Lu3AlSe6 (Cmc21); ML-DD-r2SCANH with spin-orbit coupling; predicted band gap 2.88 eV
tetragonal KDySe4 (P4/nbm); ML-HSE06 hybrid DFT (remark: 4f levels left out); predicted band gap 1.23 eV
monoclinic MnCa5Pb2Br16 (Cm); ML-HSEsol; predicted band gap 4.28 eV
rhombohedral Rb2TiNb2Br9Cl6 (R3m); ML-HSE06 hybrid DFT; predicted band gap 1.44 eV
cubic Pd5Te8 (F-43m); ML-HSE06 hybrid DFT; predicted band gap 0.00 eV
hexagonal Be4GeN4 (P6_3mc); ML-HSE06 hybrid DFT; predicted band gap 3.79 eV
trigonal CdInPS (P3m1); ML-DD-RSH-CAM with spin-orbit coupling; predicted band gap 1.82 eV
orthorhombic RbLa2CuTe4 (Cmcm); ML-HSE06 hybrid DFT; predicted band gap 1.34 eV
ZrPb2O6 (C2/c); ML-HSE06 with spin-orbit coupling; predicted band gap 1.91 eV
orthorhombic FrCuUS3 (Cmcm); ML-HSE06 hybrid DFT; predicted band gap 2.24 eV
CaZnPH (P4/nmm); ML-HSE06 hybrid DFT; predicted band gap 1.63 eV
tetragonal CdZnSiS4 (I-4); ML-HSEsol; predicted band gap 3.67 eV
triclinic Sr5Ca2Cu2NiN6 (P-1); ML-HSE06 hybrid DFT; predicted band gap 1.27 eV
tetragonal CaBr2F8 (I422); ML-HSE06 hybrid DFT; predicted band gap 5.03 eV
orthorhombic BaScO2I (Cmcm); ML-HSE06 hybrid DFT; predicted band gap 4.55 eV
rhombohedral ZnCr2TiO6 (R3); ML-HSE06 hybrid DFT; predicted band gap 3.90 eV
triclinic Cs4Cu2VPS8 (P-1); ML-HSE06 hybrid DFT; predicted band gap 2.41 eV
trigonal Y3Zn2RhTe6 (P31m); ML-HSE06 hybrid DFT; predicted band gap 0.75 eV
cubic Pb15MgSi16 (Im-3m); ML-HSEsol; predicted band gap 0.00 eV
orthorhombic MgTi(PO4)2 (Pmc2_1); ML-HSE06 hybrid DFT; predicted band gap 4.12 eV
triclinic Mn2Cr2Cu7Ag4S12 (P1); ML-HSE06 hybrid DFT; predicted band gap 0.34 eV
monoclinic KSbOSe (Cc); ML-DD-r2SCANH with spin-orbit coupling; predicted band gap 2.98 eV
orthorhombic BaSrCuS3 (Cmcm); ML-HSE06 hybrid DFT; predicted band gap 0.00 eV
Bi4Nb10TcTeO36 (P-1); ML-HSE06 hybrid DFT; predicted band gap 2.58 eV
rhombohedral La3ScTi4O14 (R-3m); ML-GW (G0W0@r2SCAN); predicted band gap 4.65 eV
Mg2Zn3Se5 (I-4m2); ML-HSE06 hybrid DFT; predicted band gap 2.77 eV
orthorhombic AlNbO4 (Pbcn); ML-HSE06 hybrid DFT; predicted band gap 4.34 eV
triclinic LaLu6BiO12 (P-1); ML-DD-RSH-CAM with spin-orbit coupling; predicted band gap 4.76 eV
K2Zn13S14 (P-4m2); ML-HSE06 hybrid DFT; predicted band gap 2.94 eV
Na4SrSi3O9 (P-3m1); ML-HSE06 hybrid DFT; predicted band gap 5.58 eV
trigonal ordered Cs1.5Rb0.5CdCl4 (P-3m1); ML-HSE06 hybrid DFT; predicted band gap 5.39 eV
orthorhombic Sc6SbSe4 (Cmcm); ML-HSE06 hybrid DFT; predicted band gap 0.00 eV